# Values estimated by a neural network for real and hypothetical materials

Mg30AlSnO32 (space group P4/mmm), (001) surface, from the bulk band edges by ML-r2SCAN meta-GGA => ionization energy 2.8 eV
MgMn3Te2Se4 (space group Immm) by ML-r2SCAN meta-GGA => E_form -0.8 eV atom⁻¹
Sr6ZnFe4CoO18 (space group Cmc21) by ML-r2SCAN+U => modulus of elasticity in shear 74 GPa
Ag15AsGd7LuO32 (space group P1, no. 1) by ML-r2SCAN+U => estimated bandgap energy 0.3 eV